Estimates, from a fitted model

The ML-estimated hardness of K0.95Na0.05FeS2O8 is on the order of 1.89 gigapascals.
Yes — the room-temperature ML-estimated microhardness of Pbam Y2MnC6 is 16 GPa.